{"formula": "Er5Si3 contact on Si(110)", "xc": "ML-r²SCAN", "energy per unit interface area [J/m^2]": 0.62}
{"formula": "NbNi3 contact on Si(001), with interfacial Be", "xc": "ML-r²SCAN", "energy per unit interface area [J/m^2]": 0.18}
{"formula": "IrSn2 contact on Si(111)", "xc": "ML-r²SCAN", "energy per unit interface area [J/m^2]": 0.43}
{"formula": "MoNi3 contact on InAlAs2(110)", "xc": "ML-r²SCAN", "energy per unit interface area [J/m^2]": 0.88}
{"formula": "TaNi2 contact on InP(110)", "xc": "ML-r²SCAN", "energy per unit interface area [J/m^2]": 0.72}
{"formula": "TiFe2Ga contact on Si(111), with interfacial In", "xc": "ML-r²SCAN", "energy per unit interface area [J/m^2]": 0.59}
{"formula": "ScIr on Ga2AsP(110)", "xc": "ML-r²SCAN", "energy per unit interface area [J/m^2]": 0.52}
{"formula": "V3Ge contact on Ge(110)", "xc": "ML-r²SCAN", "energy per unit interface area [J/m^2]": 0.99}
{"formula": "CaGe contact on InGaP2(001)", "xc": "ML-r²SCAN", "energy per unit interface area [J/m^2]": -0.38}
{"formula": "PtPb4 contact on α-Ga2O3(0001)", "xc": "ML-r²SCAN", "energy per unit interface area [J/m^2]": 1.14}
{"formula": "CrB contact on GaP(001)", "xc": "ML-r²SCAN", "energy per unit interface area [J/m^2]": 2.04}
{"formula": "IrGa contact on Cd2SeTe(001)", "xc": "ML-r²SCAN", "energy per unit interface area [J/m^2]": 0.72}
{"formula": "La3Sn7 contact on SiGe(110)", "xc": "ML-r²SCAN", "energy per unit interface area [J/m^2]": 0.41}
{"formula": "Ir2Si contact on H-terminated diamond(110)", "xc": "ML-r²SCAN", "energy per unit interface area [J/m^2]": 0.89}
{"formula": "Ag3Sn contact on AlN(000-1)", "xc": "ML-r²SCAN", "energy per unit interface area [J/m^2]": 1.82}
{"formula": "PtGe contact on O-terminated diamond(110)", "xc": "ML-r²SCAN", "energy per unit interface area [J/m^2]": 1.44}